Estimated by a model fitted to DFT

Pnna GeAsSe(001) on Pbca HfO2(010) / estimated r2SCAN+rVV10 / work of separation W_sep: 0.53 J m⁻²
cubic molybdenum (110) grown on trigonal hafnium ditelluride (0001) / estimated r2SCAN+rVV10 / work of separation W_sep: 1.47 J m⁻²
rhombohedral nickel(II) sulfide (02-21) grown on orthorhombic calcium orthostannate (010) / estimated r2SCAN+rVV10 (remark: this method failed a lab check: work of separation) / work of separation W_sep: 0.89 J m⁻²
orthorhombic trinickel boride (010) grown on cubic iron rhodium (110) / estimated r2SCAN+rVV10 / work of separation W_sep: 4.68 J m⁻²
cubic holmium monotelluride (100) grown on hexagonal YGa₂ (11-20) / estimated r2SCAN+rVV10 / work of separation W_sep: 1.37 J m⁻²
rhenium diboride (10−10) (rhenium diboride structure) covered by cerium (111) / estimated r2SCAN+rVV10 (remark: this method has passed no lab check, and failed one on pairs that react) / work of separation W_sep: 4.17 J m⁻²
P63/mmc MnSb(10-10) on Pnma PbBi2S4(001) / estimated r2SCAN+rVV10 (remark: this method failed a lab check: work of separation) / work of separation W_sep: 1.1 J m⁻²
Im-3m Fe(110) on Fm-3m Rh(110) / estimated r2SCAN+rVV10 / work of separation W_sep: 4.62 J m⁻²
Sr-terminated strontium molybdate(IV) (001) (cubic perovskite structure) covered by tungsten (110) / estimated r2SCAN+rVV10 (remark: this method has passed no lab check, and failed one on pairs that react) / work of separation W_sep: 1.43 J m⁻²
cubic LaRu₂ (100) grown on trigonal strontium metaantimonate (10-12) / estimated r2SCAN+rVV10 (remark: this method failed a lab check: work of separation) / work of separation W_sep: 2.92 J m⁻²
orthorhombic zinc silicon nitride (010) grown on cubic potassium magnesium fluoride (110) / estimated r2SCAN+rVV10 / work of separation W_sep: 0.82 J m⁻²
orthorhombic ditungsten carbide (010) grown on rhombohedral boron subphosphide (10-11) / estimated r2SCAN+rVV10 (remark: this method failed a lab check: work of separation) / work of separation W_sep: 4.51 J m⁻²
cubic lanthanum monosulfide (100) grown on cubic TiIr₃ (100) / estimated r2SCAN+rVV10 / work of separation W_sep: 2.78 J m⁻²
rhombohedral antimony telluride (0001) grown on monoclinic arsenic trisulfide (010) / estimated r2SCAN+rVV10 / work of separation W_sep: 0.24 J m⁻²
orthorhombic InGaN₂ (100) [wurtzite (11-20)] grown on orthorhombic dysprosium chloride (001) / estimated r2SCAN+rVV10 / work of separation W_sep: 0.54 J m⁻²
orthorhombic ruthenium diboride (100) grown on cubic indium antimonide (111)A / estimated r2SCAN+rVV10 (remark: this method failed a lab check: work of separation) / work of separation W_sep: 1.62 J m⁻²
cubic yttrium dihydride (111) grown on tin selenide (111) [Cmcm] / estimated r2SCAN+rVV10 (remark: this method failed a lab check: work of separation) / work of separation W_sep: 1.33 J m⁻²
orthorhombic dimolybdenum carbide (101) grown on cubic Co₂FeAl (111) / estimated r2SCAN+rVV10 / work of separation W_sep: 4.74 J m⁻²
rhombohedral bismuth (0001) grown on cubic aluminum phosphide (111)A / estimated r2SCAN+rVV10 (remark: this method failed a lab check: work of separation) / work of separation W_sep: 0.68 J m⁻²
cubic calcium (100) grown on trigonal magnesium antimonide (0001) / estimated r2SCAN+rVV10 (remark: this method failed a lab check: work of separation) / work of separation W_sep: 1.45 J m⁻²
cubic indium monotelluride (111) grown on orthorhombic yttrium monosilicide (010) / estimated r2SCAN+rVV10 / work of separation W_sep: 1.67 J m⁻²
hexagonal tungsten carbide (10-11) grown on tetragonal NbIr (101) / estimated r2SCAN+rVV10 / work of separation W_sep: 4.48 J m⁻²
I-42d MgSiAs2(101) on Fm-3m SnF3(100) / estimated r2SCAN+rVV10 / work of separation W_sep: 0.86 J m⁻²
trigonal CaZn₂P₂ (0001) grown on orthorhombic Ag₂BaSnS₄ (100) / estimated r2SCAN+rVV10 / work of separation W_sep: 0.52 J m⁻²
hexagonal ruthenium (0001) grown on cubic silicon (111) / estimated r2SCAN+rVV10 (remark: this method failed a lab check: work of separation) / work of separation W_sep: 4.28 J m⁻²
cubic tantalum carbide (100) grown on tetragonal Sr₂Nb₅O₉ (001) / estimated r2SCAN+rVV10 / work of separation W_sep: 1.26 J m⁻²
P4/nmm TmOI(001) on Cmce BaB2Se6(001) / estimated r2SCAN+rVV10 / work of separation W_sep: 0.2 J m⁻²
tetragonal HfSiS (001) grown on tetragonal Ti₅Si₄ (001) / estimated r2SCAN+rVV10 / work of separation W_sep: 1.36 J m⁻²
monoclinic niobium diantimonide (20-1) grown on cubic gold (111) / estimated r2SCAN+rVV10 / work of separation W_sep: 1.61 J m⁻²
tetragonal Ta₃B₂ (100) grown on trigonal lanthanum oxysulfide (01-11) / estimated r2SCAN+rVV10 (remark: this method failed a lab check: work of separation) / work of separation W_sep: 1.58 J m⁻²
tetragonal barium triselenide (100) grown on trigonal BaMg₂P₂ (0001) / estimated r2SCAN+rVV10 / work of separation W_sep: 1.15 J m⁻²
tetragonal titanium aluminide (110) grown on orthorhombic lanthanum indate (100) / estimated r2SCAN+rVV10 (remark: this method failed a lab check: work of separation) / work of separation W_sep: 2.31 J m⁻²